# Surrogate-model predictions for known or invented materials

Calculations on a tetragonal germanium dioxide (100)/copper gallium diselenide (101) stack with ML-r2SCAN+rVV10 with HSE06 band edges yield a valence band offset (GeO2 relative to CuGaSe2) of -3.33 eV.
Calculations on the V_Bi defect in Bi2Ni4Sb2Ti3 [I-42m] (growth conditions giving the lowest defect formation energy) with ML-r2SCAN+rVV10 with HSE06 band edges (remark: further charges may be stable) yield a formation energy with the Fermi level at midgap of 3.91 eV.
Calculations on amorphous Mo–Co–Ni (42 at.% Mo, 41 at.% Co and 17 at.% Ni) with ML-r²SCAN (remark: a learned potential made the glass; the modulus is about 15% above a fully relaxed glass's) yield a Young's modulus of elasticity of 167 GPa.
With ML-r2SCAN+U, we obtain for Au2O4Zn [I41/a] a K_0 of 135 GPa.
Calculations on Ac3CoCu5O11Sc [P-1] (300 K) with ML-r2SCAN+U yield a κ_L (isotopically pure) of 2.82 W/m-K.
With ML-r2SCAN0, we obtain for CaO6PtY2 [P21/c] a predicted bandgap energy of 5.03 eV.
Calculations on Cl12Cs2Cu3Zr [R-3m] with ML-r²SCAN (remark: without LO-TO splitting) yield a top zone-centre optical mode of 340 cm-1.
Calculations on Ni6RhC2 [Immm] with ML-r²SCAN yield an ω_p of 2.87 eV.
With ML-r²SCAN, we obtain for B8Be3Fe [Amm2] an E_form of -0.03 eV/atom.
Calculations on Ag(111) on CaTiO3(100) (orthorhombic perovskite structure) with ML-r2SCAN+rVV10 with HSE06 band edges yield an n-type SBH of 0.29 eV.
With ML-r²SCAN, we obtain for Cr2F15Ga2In3K [P312] (300 K) a κ_L (isotopically pure) of 0.64 W/m-K.
Calculations on the BeCu–AlGaN2(000-1) interface with ML-r2SCAN with HSE06 band edges (remark: this method failed a lab check) yield an n-type SBH of 2.03 eV.
Calculations on the Co_Ta defect in Bi7O18Ta3 [P1] (growth conditions giving the lowest defect formation energy) with ML-r2SCAN with HSE06 band edges (remark: further charges may be stable) yield a formation energy with the Fermi level at midgap of 0.38 eV.
Calculations on Cl2Cu3H6NiO6 [R-3m] (300 K) with ML-r²SCAN yield a κ_L (isotopically pure) of 6.2 W/m-K.
With ML-r2SCAN+rVV10, we obtain for Br7C3ClRb2 [P1] an electron effective mass m* of 1.70 m0.
Calculations on I4/mmm Cs2HgO2(001) on P63/mmc GaS(0001) with ML-r2SCAN+rVV10 (remark: this method failed a lab check) yield an ideal work of separation of 0.20 J m-2.
With ML-r2SCAN+rVV10, we obtain for amorphous Ge27Sb38Te35 (remark: a learned potential made the glass) a Young's modulus of elasticity of 29.5 GPa.
With ML-r²SCAN, we obtain for ordered CuIn0.5Ga0.5Se2 [P21/m] a high-frequency relative permittivity of 9.7.
Calculations on the (210) surface of Sc2SiO5 [P-1] with ML-r²SCAN yield an IP of 7.09 eV.
Calculations on amorphous BiSnInOx (Bi:Sn:In = 40:34:26) with ML-r2SCAN with HSE06's shift (remark: a learned potential made the glass; this method failed a lab check) yield a predicted optical band gap (Tauc) of 3.04 eV.
Calculations on the neutral V_Fe defect in Fe6HfSn6 [P6/mmm] (Fe-rich limit) with ML-r²SCAN yield a formation energy of 0.57 eV.
With ML-r²SCAN, we obtain for PdPt2Zn [Cmmm] a predicted bandgap energy of 0.00 eV.
Calculations on strontium sulfide (100) covered by cesium sulfide (001) with ML-r2SCAN+rVV10 (remark: this method failed a lab check) yield an ideal work of separation of 0.34 J m-2.
Calculations on cobalt(0001) in contact with platinum silicide (210) with ML-r2SCAN+rVV10 (remark: this method failed a lab check) yield an ideal work of separation of 3.16 J m-2.